Estimated by a model fitted to DFT

compound	system	functional	binding energy (Fermi level at mid-gap) [eV]
diamond	Ge on C's site next to interstitial Be	surrogate HSE06	-0.12